1. orthorhombic Cs$_{2}$YBe$_{3}$V$_{3}$S$_{9}$ (Cmcm, orthorhombic): ML-r2SCAN+rVV10 and r2SCAN sum of IR intensities 5157 km/mol
2. BaUHfS6 (P-31c): ML-r2SCAN+rVV10 shifted to the HSE06 gap α$_{dir}$(589 nm) 0.1 per μm
3. orthorhombic ORuGa$_{2}$ (Cmcm, orthorhombic): ML-r²SCAN Fermi velocity v$_{F}$ (rms) 4.72 ×10⁵ m/s
4. LaHfGe (I4/mmm): ML-r²SCAN Fermi velocity v$_{F}$ (rms) 3.54 ×10⁵ m/s